Estimates for ideal, clean interfaces

When CaGeN2 (001) grown on orthorhombic SrZrO3 (010) is calculated with estimated r²SCAN+rVV10, the work of separation is 1.66 J/m2. When Fm-3m Al(100) on P42/mnm SnO2(110) is calculated with estimated r²SCAN+rVV10 (remark: this method failed a lab check: work of separation), the work of separation is 2.01 J/m2. We ran estimated r²SCAN+rVV10 on Y (0001) in contact with aluminium diboride-type MgB2 (10−11) (remark: this method has passed no lab check, and failed one on pairs that react) and found that its work of separation is 2.79 J/m2. When cubic La (110) grown on BaZnF4 (010) is calculated with estimated r²SCAN+rVV10 (remark: this method failed a lab check: work of separation), the work of separation is 0.78 J/m2. When Pnma IrGe(001) on P63/mmc Li3As(10-11) is calculated with estimated r²SCAN+rVV10 (remark: this method failed a lab check: work of separation), the work of separation is 1.51 J/m2. When Pd7Se2 (001) grown on InGaAs2 (112) [zincblende (110)] is calculated with estimated r²SCAN+rVV10 (remark: this method failed a lab check: work of separation), the work of separation is 2.01 J/m2. We ran estimated r²SCAN+rVV10 on hexagonal NbN (10-12) grown on BaSnO3 (100) (remark: this method failed a lab check: work of separation) and found that its work of separation is 3.39 J/m2. We ran estimated r²SCAN+rVV10 on Ga (001) grown on YB12 (100) and found that its work of separation is 2.05 J/m2. We ran estimated r²SCAN+rVV10 on PbS (100) grown on BiSe2 (100) and found that its work of separation is 0.59 J/m2. When LiPd (0001) grown on TaIr3 (111) is calculated with estimated r²SCAN+rVV10, the work of separation is 3.87 J/m2. We ran estimated r²SCAN+rVV10 on NiMnSb (111) grown on TaTe2 (20-1) and found that its work of separation is 1.34 J/m2. We ran estimated r²SCAN+rVV10 on HfN (100) grown on BaNiF6 (10-10) (remark: this method failed a lab check: work of separation) and found that its work of separation is 3.95 J/m2. We ran estimated r²SCAN+rVV10 on Ti2N (110) grown on Ru2B3 (10-12) and found that its work of separation is 5.46 J/m2. When ZrB2 (10-11) grown on Pt (110) is calculated with estimated r²SCAN+rVV10, the work of separation is 4.78 J/m2. When Co2MnSi (110) grown on Rh2P (100) is calculated with estimated r²SCAN+rVV10, the work of separation is 4.5 J/m2. We ran estimated r²SCAN+rVV10 on Ga2AsP (112) [zincblende (110)] grown on C-type Pr2O3 (110) and found that its work of separation is 1.53 J/m2.